hexagonal Ca₂Tl₅Zn₃In₅O₂₀(10-10) slab (space group P6₃, no. 173), from the bulk band edges by ML-r2SCAN → ionization energy 6.20 eV
trigonal RhPtCs₂O₄(2-1-11) slab (space group P3, no. 143), from the bulk band edges by ML-HSE06 → ionization energy 4.02 eV
tetragonal Li₃CoCl₅(100) slab (space group I4/mcm, no. 140), from the bulk band edges by ML-HSE06 → ionization energy 8.04 eV
triclinic AgGaSe₂(001) slab (space group P-1, no. 2), from the bulk band edges by ML-r2SCAN+rVV10 → ionization energy 5.56 eV
B3AlN4 (space group Cm), (010) surface, from the bulk band edges by ML-HSE06 → ionization energy 6.60 eV
Zn2Ta2O7 (space group Cmc21), (150) surface, from the bulk band edges by ML-HSE06 → ionization energy 8.33 eV
SnN2O4 (space group C2/c), (31-2) surface, from the bulk band edges by ML-r2SCAN+rVV10 → ionization energy 6.48 eV
triclinic MnSnCl₄(001) slab (space group P-1, no. 2), from the bulk band edges by ML-r2SCAN+U → ionization energy 6.59 eV
ZnMoF6 (space group R-3), (01-12) surface, from the bulk band edges by ML-HSE06 → ionization energy 8.33 eV
monoclinic MgTa₄Nb₂Tl₂Cl₁₈(001) slab (space group P2₁/m, no. 11), from the bulk band edges by ML-HSE06 → ionization energy 5.03 eV
triclinic Na₆TmHf₂P₄H₃O₁₇(001) slab (space group P-1, no. 2), from the bulk band edges by ML-r2SCAN (remark: 4f levels left out) → ionization energy 6.26 eV
Na2Rh(SeO4)2·2H2O (space group P-1), (001) surface, from the bulk band edges by ML-HSE06 → ionization energy 6.89 eV